Machine-learning estimates, not calculations

ML-predicted r2SCAN+rVV10 gives P63/mmc Mg(0001) on Pm-3m Rb3AuO(110) (remark: this method failed a lab check: work of separation) a W_sep of 0.2 J m⁻².
ML-predicted r2SCAN+rVV10 gives F-43m AlP(100)/R-3m Ba2NF(10-14) a W_sep of 1.8 J m⁻².
ML-predicted r2SCAN+rVV10 predicts that P4_12_12 SiO2(101)/P-3m1 HfSe2(0001) has a W_sep of 1.1 J m⁻².
ML-predicted r2SCAN+rVV10 gives R3m MoS2(0001)/R-3m Th3N4(0001) a W_sep of 0.6 J m⁻².
ML-predicted r2SCAN+rVV10 predicts that P6_3mc CdBr2(0001)/P6_3mc GaN(10-10) has a W_sep of 0.3 J m⁻².
ML-predicted r2SCAN+rVV10 gives P-6m2 MoP(0001)/I4/mmm KAgO(101) (remark: this method failed a lab check: work of separation) a W_sep of 1 J m⁻².
ML-predicted r2SCAN+rVV10 predicts that Fm-3m HfB12(100)/I4/mmm RbAgO(110) (remark: this method failed a lab check: work of separation) has a W_sep of 0.8 J m⁻².
ML-predicted r2SCAN+rVV10 gives P4/mcc TaTe4(100)/P2_1/m HfTe3(001) a W_sep of 0.3 J m⁻².
ML-predicted r2SCAN+rVV10 predicts that Ca(001)/tetragonal zirconia-structured HfO2(001) (remark: this method failed a lab check: a work of adhesion's change between two substrates) has a W_sep of 1.5 J m⁻².
ML-predicted r2SCAN+rVV10 predicts that Cmcm Pd3S(001) on C2/m AlNbO4(110) (remark: this method failed a lab check: work of separation) has a W_sep of 1.1 J m⁻².
ML-predicted r2SCAN+rVV10 gives Im-3m V(110)/R-3c Fe2O3(10-11) (remark: this method failed a lab check: work of separation) a W_sep of 4.1 J m⁻².
ML-predicted r2SCAN+rVV10 predicts that Pm-3m YbIn(111) on C2/m Ga4GeO8(20-1) (remark: this method failed a lab check: work of separation) has a W_sep of 1.4 J m⁻².
ML-predicted r2SCAN+rVV10 gives P6_3/mmc NiAs(10-10)/Fm-3m LaMg3(100) a W_sep of 2.7 J m⁻².
ML-predicted r2SCAN+rVV10 predicts that P4_2/mnm ZnF2(110)/Fm-3m Na2S(110) has a W_sep of 1.3 J m⁻².
ML-predicted r2SCAN+rVV10 gives Cmcm NiB(010)/C2/m BaBiO3(111) (remark: this method failed a lab check: work of separation) a W_sep of 1.8 J m⁻².
ML-predicted r2SCAN+rVV10 predicts that I4/mmm TiAl3(001) on P63/mmc Nb2AlC(0001) has a W_sep of 4.7 J m⁻².
ML-predicted r2SCAN+rVV10 predicts that Fm-3m TiN(100)/I4/mcm BaTe2(112) (remark: this method failed a lab check: work of separation) has a W_sep of 0.7 J m⁻².
ML-predicted r2SCAN+rVV10 predicts that Pnma LaBO3(011) on P42/mnm FeF2(101) has a W_sep of 0.8 J m⁻².
ML-predicted r2SCAN+rVV10 gives Fm-3m Co2MnSi(110)/Fm-3m Au(110) a W_sep of 3 J m⁻².
ML-predicted r2SCAN+rVV10 gives I4/mmm Mn2Au(001)/P6/mmm YSi2(10-11) a W_sep of 2.6 J m⁻².
ML-predicted r2SCAN+rVV10 gives Pm-3n Mo3Si(110)/Fd-3m ZnFe2O4(110) (remark: this method failed a lab check: work of separation) a W_sep of 2.9 J m⁻².
ML-predicted r2SCAN+rVV10 gives P-3m1 Ta2C(0001)/I4/mmm La2O2Te(103) (remark: this method failed a lab check: work of separation) a W_sep of 1.7 J m⁻².
ML-predicted r2SCAN+rVV10 gives I41/amd Zr9S2(001) on Pnma NiSi(001) a W_sep of 4.5 J m⁻².
ML-predicted r2SCAN+rVV10 gives P4/mmm PdHg(110)/P4_2/mnm MgTa2O6(101) (remark: this method failed a lab check: work of separation) a W_sep of 0.6 J m⁻².